Machine-learning estimates, not calculations

compound	system	method	remark	-5/-6 level below the conduction band minimum [eV]
ferroelectric orthorhombic HfO2	Re on Hf's site next to a vacancy of Hf	ML-HSE06	shallow levels aren't counted	0.49